Predictions of a model fitted to DFT (not calculations):

At the ML-r²SCAN+rVV10 level, a bilayer of SiTe₂ (remark: this method failed a lab check) shows a separation work of 0.296 J m-2.

At the ML-r²SCAN+rVV10 level, a bilayer of TiNBr (remark: this method failed a lab check) shows a separation work of 0.245 J m-2.